Surrogate-model predictions for possibly hypothetical materials:

We ran ML-r2SCAN+rVV10 on CoPt(001)/CuGaSe2(101) (remark: this method failed a lab check) and found that its work of separation is 2.0 J/m².